Surrogate-model predictions

{"compound": "Cmcm ZrSi(001) on P-3m1 MgBr2(0001)", "method": "estimated r²SCAN+rVV10", "remark": "this method failed a lab check: work of separation", "ideal work of separation (W_sep) [J m-2]": 0.3}
{"compound": "I4/mmm Sr3Ti2O7(001) on P63/mmc WS2(0001)", "method": "estimated r²SCAN+rVV10", "ideal work of separation (W_sep) [J m-2]": 0.4}
{"compound": "NiAl(110) (Pm-3m)/Sc2O3(110) (Ia-3)", "method": "estimated r²SCAN+rVV10", "remark": "this method failed a lab check: work of separation", "ideal work of separation (W_sep) [J m-2]": 1.2}
{"compound": "Fm-3m La(100) on F-43m GaAs(100)", "method": "estimated r²SCAN+rVV10", "remark": "this method failed a lab check: work of separation", "ideal work of separation (W_sep) [J m-2]": 3.2}
{"compound": "MoO2(100) (P42/mnm)/Ca(100) (Fm-3m)", "method": "estimated r²SCAN+rVV10", "ideal work of separation (W_sep) [J m-2]": 2.7}
{"compound": "NiGe(101) (Pnma)/ThCu2P2(0001) (P-3m1)", "method": "estimated r²SCAN+rVV10", "remark": "this method failed a lab check: work of separation", "ideal work of separation (W_sep) [J m-2]": 1.9}
{"compound": "Fm-3m Na2Te(110) on P2/c ScTaO4(110)", "method": "estimated r²SCAN+rVV10", "ideal work of separation (W_sep) [J m-2]": 0.8}
{"compound": "TiAl3(112) (I4/mmm)/Gd2BiO2(001) (I4/mmm)", "method": "estimated r²SCAN+rVV10", "ideal work of separation (W_sep) [J m-2]": 2}
{"compound": "Au(111) bonded to graphite-type C(0001)", "method": "estimated r²SCAN+rVV10", "remark": "this method failed its lab check", "separation work [J m-2]": 0.5}
{"compound": "Ca(111) bonded to 4H-type SiC(10−10)", "method": "estimated r²SCAN+rVV10", "remark": "this method failed its lab check", "separation work [J m-2]": 2.8}
{"compound": "Ga(010) bonded to NbSi2(11−21)", "method": "estimated r²SCAN+rVV10", "remark": "this method has passed no lab check, and failed one on pairs that react", "separation work [J m-2]": 2.3}
{"compound": "P42/mnm IrO2(110) on R-3m KLaTe2(01-12)", "method": "estimated r²SCAN+rVV10", "remark": "this method failed a lab check: work of separation", "ideal work of separation (W_sep) [J m-2]": 1.9}
{"compound": "Re(0001) bonded to NaTaO3(001)", "method": "estimated r²SCAN+rVV10", "remark": "this method failed a lab check: a work of adhesion's change between two substrates", "separation work [J m-2]": 1.2}
{"compound": "NbP(101) (I41md)/Mn2Au(001) (I4/mmm)", "method": "estimated r²SCAN+rVV10", "ideal work of separation (W_sep) [J m-2]": 3.4}
{"compound": "Co2MnGe(111) (Fm-3m)/WC(10-11) (P-6m2)", "method": "estimated r²SCAN+rVV10", "ideal work of separation (W_sep) [J m-2]": 5}
{"compound": "Sm2O2Te(103) (I4/mmm)/Sr2NI(11-20) (R-3m)", "method": "estimated r²SCAN+rVV10", "ideal work of separation (W_sep) [J m-2]": 0.9}
{"compound": "Ti(0001) on Li2SiO3(100) (lithium metasilicate structure)", "method": "estimated r²SCAN+rVV10", "remark": "this method failed a lab check: a work of adhesion's change between two substrates", "separation work [J m-2]": 1}
{"compound": "TaB(010) (Cmcm)/CuSe2(101) (Pnnm)", "method": "estimated r²SCAN+rVV10", "ideal work of separation (W_sep) [J m-2]": 4.7}
{"compound": "Ta2AlC(0001) (P63/mmc)/Sr2Si(100) (Pnma)", "method": "estimated r²SCAN+rVV10", "remark": "this method failed a lab check: work of separation", "ideal work of separation (W_sep) [J m-2]": 1.4}
{"compound": "CoSi(111) (P213)/TmIn3(111) (Pm-3m)", "method": "estimated r²SCAN+rVV10", "ideal work of separation (W_sep) [J m-2]": 3}
{"compound": "ThGe(100) (Fm-3m)/LaS(100) (Fm-3m)", "method": "estimated r²SCAN+rVV10", "ideal work of separation (W_sep) [J m-2]": 2}
{"compound": "ZrN(100) (Fm-3m)/Os(0001) (P63/mmc)", "method": "estimated r²SCAN+rVV10", "ideal work of separation (W_sep) [J m-2]": 3.1}
{"compound": "VNi3(001) (I4/mmm)/TaAs2(10-1) (C2/m)", "method": "estimated r²SCAN+rVV10", "ideal work of separation (W_sep) [J m-2]": 3.2}
{"compound": "Ti5Si3(10-11) (P63/mcm)/LaRh2(110) (Fd-3m)", "method": "estimated r²SCAN+rVV10", "ideal work of separation (W_sep) [J m-2]": 4.1}
{"compound": "PtSb(10-10) (P63/mmc)/LiBr(100) (Fm-3m)", "method": "estimated r²SCAN+rVV10", "remark": "this method failed a lab check: work of separation", "ideal work of separation (W_sep) [J m-2]": 0.2}
{"compound": "Fd-3m YNi2(100) on P-3m1 CaCd2P2(0001)", "method": "estimated r²SCAN+rVV10", "remark": "this method failed a lab check: work of separation", "ideal work of separation (W_sep) [J m-2]": 2.1}
{"compound": "Ni3Si(110) (Pm-3m)/NaBr(110) (Fm-3m)", "method": "estimated r²SCAN+rVV10", "remark": "this method failed a lab check: work of separation", "ideal work of separation (W_sep) [J m-2]": 1}
{"compound": "CuAu(110) (P4/mmm)/AgCuS(100) (Cmcm)", "method": "estimated r²SCAN+rVV10", "remark": "this method failed a lab check: work of separation", "ideal work of separation (W_sep) [J m-2]": 1.4}
{"compound": "ScPt(111) (Pm-3m)/SrIn2P2(0001) (P63/mmc)", "method": "estimated r²SCAN+rVV10", "remark": "this method failed a lab check: work of separation", "ideal work of separation (W_sep) [J m-2]": 2.2}
{"compound": "P63/mcm Sc5Ge3(10-10) on R3m BaTiO3(11-20)", "method": "estimated r²SCAN+rVV10", "remark": "this method failed a lab check: work of separation", "ideal work of separation (W_sep) [J m-2]": 2.4}
{"compound": "Fm-3m Cu(111) on Fm-3m PbS(111)", "method": "estimated r²SCAN+rVV10", "remark": "this method failed a lab check: work of separation", "ideal work of separation (W_sep) [J m-2]": 0.7}
{"compound": "Pm-3m PrB6(111) on I-42d MgGeP2(100)", "method": "estimated r²SCAN+rVV10", "remark": "this method failed a lab check: work of separation", "ideal work of separation (W_sep) [J m-2]": 1.1}